These calculated values have been blurred a little, so none is exact

approximate HSE06 run on monoclinic ZrO2, complex of the oxygen vacancy and a vacant oxygen site finished: transition level above valence band (+1/0) = 4.11 eV
approximate HSE06 run on cubic Sc2O3 in Ia-3, complex of one F atom in place of a host O atom and a single Si atom replacing Sc at nearest-neighbour separation finished: binding energy (positive if they attract) (F_O(-1) + Si_Sc(-1) → F_O–Si_Sc(-2)) = 0.98 eV
approximate r2SCAN run on HfO2, Sn_i, q = 0, polar orthorhombic finished: migration barrier (along [1 0 0]) = 2.29 eV
approximate HSE06 run on cubic GaP, N on P's site next to a vacancy of P (remark: N_P–v_P(-3) can rearrange into a lower defect; N_P–v_P can rearrange into a lower defect; v_P(-3) can rearrange into a lower defect; v_P can rearrange into a lower defect; a lower state of v_P(-3) may be missing) finished: binding energy (positive if they attract) (N_P(0) + v_P(-3) → N_P–v_P(-3)) = 0.62 eV
approximate r2SCAN run on rutile SnO2, In atom at an interstitial site in the +3 charge state finished: rate-limiting migration barrier (along [0 0 1]) = 0.18 eV
approximate r2SCAN run on SiC, Sb_Si + V_Si complex, q = 0, 3C, unpaired electrons: 1 finished: activation energy for migration (in all three dimensions) = 4.68 eV
approximate HSE06 run on hexagonal La2O3 in P-3m1, Al_La-V_O pair finished: 0/-1 thermodynamic level below the CBM = 0.6 eV
approximate HSE06 run on beta-Si3N4 in P63/m, B on Si's site next to Hf on Si's site (remark: some electrons of B_Si–Hf_Si(-2) may be the host's own; some electrons of B_Si–Hf_Si(-3) may be the host's own) finished: thermodynamic -2/-3 level above the valence band = 6.01 eV
approximate HSE06 run on diamond-cubic Ge, S on the Ge sublattice immediately neighbouring Si occupying one Ge site finished: binding energy for S_Ge(+1) + Si_Ge(0) → S_Ge–Si_Ge(+1) = -0.27 eV
approximate HSE06 run on beta-Ga2O3 in C2/m, Ti on Ga's site next to interstitial O finished: binding energy of the +1 complex = -0.22 eV
approximate HSE06 run on CaF2, Mo on interstitial sites with charge +2, fluorite-type (remark: r2SCAN's barrier changed by -0.50 eV from the smaller supercell to the larger, so it may not be converged in the cell's size; The program warned of excitonic_instability at the lowest form or on the highest hop, so an electronic state may not be the lowest; At the highest saddle the closed shell isn't the lowest electronic state; If the spin changes on the way, to 2 unpaired electrons, the barrier in r2SCAN in the smaller cell could be as low as 3.77 eV; If the spin changes on the way, to 4 unpaired electrons, the barrier in r2SCAN could be as low as 2.74 eV; If the spin changes on the way, to 4 unpaired electrons, the barrier in HSE06 could be as low as 2.74 eV) finished: long-range migration barrier (in all three dimensions) = 3.68 eV
approximate HSE06 run on rutile TiO2 in P42/mnm, Nb on Ti's site next to a vacancy of Ti (remark: sensitive to the host's soft mode; the host may rearrange around Nb_Ti–v_Ti(+1)) finished: ε(+1/-3) − E_V = 0.74 eV
approximate HSE06 run on alpha-quartz SiO2 in P3221, substitutional Ga on the Si site adjacent to one Ge atom in place of a host Si atom finished: complex binding energy, Ga_Si(+1) + Ge_Si(0) → Ga_Si–Ge_Si(+1) = 0.37 eV
approximate HSE06 run on α-Al2O3 in R-3c, nearest-neighbor pair of substitutional fluorine on the oxygen sublattice and a C_Al substitution (remark: C_Al–F_O can rearrange into a lower defect) finished: binding energy (positive if they attract) (C_Al(+1) + F_O(+1) → C_Al–F_O(+2)) = 0.53 eV
approximate HSE06 run on HfZrO4 in Pc, Ga on the Hf sublattice with the La_Hf substitutional defect as its nearest neighbour, an ordered alloy (remark: the host may rearrange around Ga_Hf–La_Hf(+1); a lower state of Ga_Hf–La_Hf(+1) may be missing; the host may rearrange around Ga_Hf–La_Hf(0)) finished: thermodynamic charge transition level (+1/0) from the valence band = 0.62 eV
approximate HSE06 run on wurtzite BeO, complex of Li substituting for Be and a single Li atom replacing Be at nearest-neighbour separation finished: binding energy (attraction positive) for Li_Be(-1) + Li_Be(0) → Li_Be–Li_Be(-1) = 0.17 eV
approximate HSE06 run on diamond, complex of a Mg atom occupying a C site and S in place of one C atom finished: binding energy (positive if they attract) (Mg_C(-2) + S_C(0) → Mg_C–S_C(-2)) = 1.74 eV
approximate HSE06 run on zinc-blende ZnTe, P on Te's site next to interstitial H finished: fixed-charge binding energy (q = 0) = 1.7 eV
approximate HSE06 run on zinc-blende ZnS in F-43m, vacancy on the Zn site finished: ε(0/-2) − E_V = 1.14 eV
approximate HSE06 run on bulk 2H-WSe2, N on Se's site next to P on Se's site finished: E_C − ε(0/-1) = 0.39 eV
approximate HSE06 run on zinc-blende CdTe, As on Te's site next to Ga on Cd's site finished: reaction energy gain for As_Te(-1) + Ga_Cd(+1) → As_Te–Ga_Cd(0) = 0.94 eV
approximate HSE06 run on wurtzite GaN, Cl interstitial [+1] finished: migration energy (in all three dimensions) = 0.76 eV
approximate HSE06 run on molybdenite (MoS2) in P63/mmc, nearest-neighbour configuration of the Mo vacancy and Re on the Mo sublattice (remark: the donor level of Re_Mo is probably too deep; v_Mo(-3) may not be converged) finished: binding energy at E_F = the conduction band's bottom = 1.15 eV
approximate HSE06 run on zinc-blende BAs, vacancy of B next to interstitial H finished: charge-neutral pair binding energy = 2.84 eV